Estimates from a network trained on simulations:

[ML-r²SCAN] AuSr2Si (space group #11): formation enthalpy = -0.6 eV atom⁻¹
[ML-r²SCAN] MgNi3O4 (space group Pm-3m): incompressibility = 204 GPa
[ML-r²SCAN] Mo2YSiC (space group #63), (170) facet: surface energy = 2.2 J/m^2
[ML-r2SCAN+rVV10 with HSE06 band edges] tetragonal Ni3P(110) on a monoclinic Ba2ZnO3(010) substrate (remark: this method failed a lab check): barrier height Φ_Bn = 2.8 eV
[ML-r2SCAN+rVV10] glassy Te0.45Sn0.33B0.22O1.89 (remark: a learned potential made the glass): ΔE_f = -1.6 eV atom⁻¹
[ML-r²SCAN] Ta3AsTe3 (space group #176): estimated E_g = 0.0 eV
[ML-r²SCAN] Sn4MgPr2 (space group #62): electron-phonon resistivity at 300 K = 65 uOhm cm
[ML-r²SCAN] Ta3AlN6 (space group #141), (107) facet: ionisation energy = 5.6 eV
[ML-r2SCAN+rVV10] C13H9AuCl3N (space group P-1): incompressibility = 14 GPa
[ML-r²SCAN] AlGd3O6 (space group #2), (1-12) facet, from the bulk band edges: ionisation energy = 6.0 eV
[ML-r²SCAN] Mg2Au5Ga (space group Pbam), neutral Ga vacancy, Ga-rich: formation energy E_f = 0.4 eV
[ML-r²SCAN] GaCuSe2 (space group #83), (100) facet, from the bulk band edges: ionisation energy = 5.4 eV
[ML-r²SCAN] crystalline Zr3AlC4 on amorphous Al2O3 (remark: a learned potential made the glass): work per unit area to separate the interface without relaxation = 2.9 J/m^2
[ML-r2SCAN+rVV10] NaCl-type ErAs(100) on hexagonal WSe2(0001) (remark: this method failed a lab check): ideal work of separation = 0.4 J/m^2
[an ML model of a dielectric-dependent hybrid + SOC] LaGaO3/PbHfO3 on SrTiO3(001) (remark: this method failed a lab check): valence band step from the second layer to the first layer = -0.9 eV
[ML-HSE06] Zn(HSeO3)2·2H2O (space group #14): estimated E_g = 6.1 eV
[ML-r2SCAN with HSE06 band edges] ScRu/AlGaN2(0001) (remark: this method failed a lab check): barrier height Φ_Bn = 1.5 eV
[an ML model of a learned potential] glassy Sr0.44Si0.44Ta0.12O1.62: specific mass = 4.1 g cm⁻³
[ML-r2SCAN with HSE06 band edges] Pt2Sn3/SiGe(100) (remark: this method failed a lab check): barrier height Φ_Bn = 0.8 eV
[ML-r2SCAN+U] Sr3WO6 (space group P43): conduction-band effective mass = 1.9 m_0
[ML-r2SCAN+rVV10] glassy Ge3S50Sb39Se8 (remark: a learned potential made the glass): elastic modulus = 19 GPa
[ML-r²SCAN] Cr2Si (space group I4/mcm), (211) surface: work function = 4.5 eV
[ML-r2SCAN+rVV10 with HSE06 band edges] monolayer BiOI/Hf(0001) (remark: this method failed a lab check): barrier height Φ_Bn = -0.7 eV
[ML-HSE06] HfBaGeO5 (space group #15): high-frequency dielectric constant = 3.4